A fitted model's guesses for known or invented materials (not calculations):

Crystal; Space group; Functional; DOS(EF) [per eV per atom]
Pd1 Rh2 Te6; C2/m, No. 12; ML-r²SCAN; 0.354
Co3 Ir1 Sr8; Cm, No. 8; ML-r²SCAN; 0.590
Ca2 Cr4 Pd1 Zn3; P-4m2, No. 115; ML-r²SCAN; 0.414
Hf1 Ru4 Zr3; Pmmm, No. 47; ML-r²SCAN; 0.233